## non-crystalline Ta0.48Se0.38Te0.14
ML-r2SCAN with HSE06's shift results
remark: a learned potential made the glass; this method failed a lab check
estimated Tauc gap: 2.1 eV

## RbVCl6 (space group C2/c, #15)
ML-r2SCAN+rVV10 results
static dielectric constant: 14